Machine-learning estimates, not calculations

Compound & Space group & System & Functional & Remark & Result \\
\hline
β-Ga2O3 & - & arsenic replacing an oxygen atom paired with bromine in place of one oxygen atom & ML-HSE06 & - & binding energy (positive if they attract) (As_O(+5) + Br_O(+1) → As_O–Br_O(+6)) -1.1 eV \\
sinoite (Si2N2O) & - & complex of substitutional F on the N sublattice and Mo on the Si site & ML-HSE06 & shallow levels aren't counted & +1/0 ionization level above the VBM 2.75 eV \\
hexagonal BN & - & chromium interstitial paired with a H_i interstitial & ML-predicted HSE06 & - & complex binding energy for total charge +3 -1.68 eV \\
C & Fd-3m & diffusing Sb interstitials, q = -1, diamond-cubic & estimated r2SCAN & - & migration barrier 5.9 eV \\
α-BeO & - & nearest-neighbor pair of tantalum at a beryllium site and a hafnium atom occupying a beryllium site & ML-predicted HSE06 & - & binding energy for E_F pinned at the conduction band's bottom 0.97 eV \\
rutile SnO2 & - & Sr atom at an interstitial site [+2] & ML-predicted r2SCAN & - & migration barrier 0.69 eV \\
monoclinic ZrO2 & - & copper substituting for zirconium beside aluminum in place of one zirconium atom & ML-HSE06 & shallow levels aren't counted & -1/-2 transition level relative to the CBM (downward) 3.76 eV \\
HfO2 & Pca21 & interstitial Co atoms with charge +1, polar orthorhombic & estimated HSE06 & - & hopping barrier for long-range diffusion 2.01 eV \\